Compound, Space group, System, Method, Result
dysprosium copper silicide DyCu2Si2, I4/mmm, (001) surface plane, ML-RPBE, adsorption energy of N by RPBE -0.99 eV
Ni6Pt5, P1, (110) surface, ML-RPBE, adsorption energy of CO by RPBE -1.45 eV
intermetallic Cu5ZnGa2, I4/mmm, (001) surface plane, ML-RPBE, adsorption energy of N by RPBE 1.07 eV
hafnium rhodium arsenide HfRhAs, Pnma, (101) surface plane, ML-RPBE, adsorption energy of OH by RPBE -1.70 eV
intermetallic LaYPd2In4, Amm2, (011) surface plane, ML-RPBE, adsorption energy of CO by RPBE -0.93 eV
Sb2Te2S, R-3m, (01-12) surface plane, an ML model of the study of adsorption in HSE06+D4 (starting from r2SCAN+rVV10's structures), adsorption energy of CO by HSE06+D4 -0.11 eV
titanium tantalum boride TiTaB2, Amm2, (001) surface plane, an ML model of the study of adsorption in HSE06+D4 (starting from r2SCAN's structures), adsorption energy of CO by HSE06+D4 -3.84 eV
VCrFeGe, F-43m, (110) surface, ML-RPBE, adsorption energy of CO by RPBE -2.03 eV
V2Pd4Cu3, C2/m, (31-2) surface, ML-RPBE, adsorption energy of CH3 by RPBE 0.59 eV
yttrium zirconium arsenide Y3ZrAs4, Cmmm, (001) surface plane, an ML model of the study of adsorption in HSE06+D4 (starting from r2SCAN's structures), adsorption energy of N by HSE06+D4 0.46 eV
strontium molybdate, I41/a, (001) surface plane, ML-RPBE, adsorption energy of S by RPBE 1.43 eV
intermetallic MgTaRhIr, F-43m, (211) surface plane, ML-RPBE, adsorption energy of O by RPBE -1.68 eV
Hf18Zr3Cr21N29, C2/c, (11-1) surface, an ML model of the study of adsorption in HSE06 (starting from r2SCAN's structures), adsorption energy of O by HSE06 -2.03 eV
intermetallic FePd3, I4/mmm, (114) surface plane, "ML-BEEF-vdW, on RPBE's structures", adsorption energy of CO by BEEF-vdW -1.35 eV
intermetallic Y2Au3Sn, Pmm2, (001) surface plane, an ML model of the study of adsorption in HSE06 (starting from r2SCAN's structures), adsorption energy of OH by HSE06 -1.52 eV
gallium indium selenide GaInSe3, R3m, (11-20) surface plane, an ML model of the study of adsorption in HSE06 (starting from r2SCAN+rVV10's structures), adsorption energy of O by HSE06 1.75 eV
thallium gallium arsenide TlGa7As8, F-43m, (211) surface plane, ML-RPBE, adsorption energy of C by RPBE 4.03 eV
Mg2Zr2Ge4Pd7, P-1, (1-10) surface plane, ML-RPBE, adsorption energy of H by RPBE -0.30 eV
intermetallic BaAgGa11, C2/m, (001) surface plane, ML-r2SCAN, adsorption energy of F by r2SCAN -1.27 eV
intermetallic YCoGa, Pnma, (101) surface plane, an ML model of the study of adsorption in HSE06+D4 (starting from r2SCAN's structures), adsorption energy of HCOO by HSE06+D4 -3.59 eV
Al8As7N, F-43m, (110) surface plane, ML-RPBE, adsorption energy of N by RPBE 0.58 eV
intermetallic Sc3Cu2In, P-3m1, (01-13) surface plane, an ML model of the study of adsorption in HSE06+D4 (starting from r2SCAN's structures), adsorption energy of Cl by HSE06+D4 -3.03 eV
hafnium zirconium carbide Hf2ZrC3, Fm-3m, (100) surface plane, ML-RPBE, adsorption energy of COOH by RPBE -0.59 eV
intermetallic Ba7In5Ga2Rh2, P21, (001) surface plane, ML-RPBE, adsorption energy of H by RPBE -0.34 eV
intermetallic Mg3Rh3Ga, Cmmm, (221) surface plane, ML-RPBE, adsorption energy of C by RPBE 2.23 eV
SrLaScTe4, P2/m, (001) surface, an ML model of the study of adsorption in HSE06 (starting from r2SCAN's structures), adsorption energy of CO by HSE06 -0.32 eV
Pt3Bi5Te, R3, (3-1-21) surface, ML-RPBE, adsorption energy of H by RPBE 0.12 eV
holmium tungsten carbide Ho2W2C3, C2/m, (001) surface plane, ML-RPBE, adsorption energy of C by RPBE 1.93 eV
intermetallic WCr5, Cmmm, (010) surface plane, ML-RPBE, adsorption energy of N by RPBE -1.87 eV
barium chromium arsenide BaCr2As2, I4/mmm, (001) surface plane, ML-r2SCAN, adsorption energy of NH3 by r2SCAN -0.70 eV
cesium niobium nitride Cs2Nb5N8, P2/m, (001) surface plane, an ML model of the study of adsorption in HSE06+D4 (starting from r2SCAN's structures), adsorption energy of H by HSE06+D4 -0.23 eV
radium zirconium nitride RaZrN, P3m1, (10-11) surface plane, an ML model of the study of adsorption in HSE06+D4 (starting from r2SCAN's structures), adsorption energy of CO by HSE06+D4 -2.31 eV